# A fitted model's guesses for real and hypothetical materials (not first-principles results)

Calculations on Tl2CoF5 (space group Cmc2_1) with ML-r²SCAN shifted to the HSE06 gap yield a constringence of 14.2.
Calculations on K2NiH4 (space group I4/mmm) with ML-r²SCAN shifted to the HSE06 gap yield a constringence of 12.1.
Calculations on RbK2Mg2F7 (space group I4/mmm) with ML-r²SCAN shifted to the HSE06 gap yield a constringence of 114.
Calculations on CsTlCdF6 (space group Imma) with ML-r²SCAN+U shifted to the HSE06 gap yield a constringence of 38.7.
With ML-r²SCAN+U shifted to the HSE06 gap, we obtain for BaZnRhCl7 (space group P2_1/c) a constringence of 19.7.
With ML-r²SCAN+rVV10 shifted to the HSE06 gap, we obtain for C24H32CdN4O14S2 (space group P-1) a constringence of 19.4.
Calculations on Na3Ag3MgBr8 (space group R-3m) with ML-r²SCAN shifted to the HSE06 gap yield a constringence of 30.4.
Calculations on Nd4Co3Si5S3O19 (space group R-3) with ML-r²SCAN shifted to the HSE06 gap yield a constringence of 37.7.